ML estimates for known or invented materials (not simulated directly)

We ran ML-r2SCAN+rVV10 shifted to the HSE06 gap on K₂Y₂NpSe₆ (space group C2/m, No. 12) and found that its long-wavelength Δn is 0.171.
When ScCoGe (space group P-62m, No. 189) is calculated with ML-DFT-r2SCAN, the DOS(E_F) is 0.304 per eV per atom.
When Ca₆LaGa₂Ni₁₀Sn₆ (space group P-4m2, No. 115) is calculated with ML-DFT-r2SCAN, the maximum ρλ over the transport axes is 34.7 ×10⁻¹⁶ Ω m².
When YPdZr₃ (space group I4mm, No. 107) is calculated with ML-DFT-r2SCAN, the density of states at the Fermi level with spin-orbit coupling is 0.86 per eV per atom.
When Si₃₅.₅Zr₁.₉O₃₈.₂N₂₄.₄ glass is calculated with ML-r2SCAN+rVV10 (remark: a learned potential made the glass), the avg. CN of cations is 4.07.
We ran ML-DFT-r2SCAN on Ca₂Ag₂Sn (space group C2/c, No. 15) and found that its product of resistivity and mean free path is 53.2 ×10⁻¹⁶ Ω m².
We ran ML-DFT-r2SCAN on K₃NiO₂ (space group P4₂/mnm, No. 136) and found that its m_n* parallel to the (001) plane is 8.6 m₀.
We ran ML-DFT-r2SCAN on CuSiInP (space group P4/mmm, No. 123) and found that its total magnetic moment per atom is 0.000 μB per atom.
We ran ML-DFT-r2SCAN on AgAu₇Ir₂As₂ (space group I4/mmm, No. 139) and found that its imaginary part of the interband dielectric function at 0.75 eV is 60.
When Hf3Al18Zn10Pd2Au2 (space group Pmmm) is calculated with ML-DFT-r2SCAN, the cohesive energy E_c is 3.48 eV per atom.
We ran ML-DFT-r2SCAN on Pb₂V₂O₇ (lead pyrovanadate) (space group P2₁/c, No. 14) and found that its asymptotic Curie temperature is -12 K.
We ran ML-DFT-r2SCAN on BaTiIr (space group P4/nmm, No. 129) and found that its ħω_p (max) is 2.81 eV.
We ran ML-DFT-r2SCAN on Co₅NiSr₂ (space group Pbam, No. 55) and found that its v_F,rms is 2.96 ×10⁵ m/s.
We ran ML-r2SCAN+rVV10 shifted to the HSE06 gap on Sc₂Te₃ (scandium(III) telluride) (space group R-3, No. 148) and found that its Δn(589 nm) is 0.26.
When Sr₂MnTe₄ (space group P2₁/m, No. 11) is calculated with ML-r2SCAN+rVV10, the DOS(E_F) is 0.130 per eV per atom.
We ran ML-DFT-r2SCAN on Na2BeI4 (space group Pnma) (at 300 K) and found that its percentage of κ_lat carried by phonon coherences is 23.4.